# A fitted model's guesses for known or invented materials (not first-principles results)

Al0.4375In0.5625As/In0.9375Ga0.0625As0.8125P0.1875 heterojunction, strained to GaAs (001)
functional: ML-HSE06 + spin-orbit coupling
remark: this method failed a lab check
barrier height for electrons going from In0.5625Al0.4375As to In0.9375Ga0.0625As0.8125P0.1875: -0.55 eV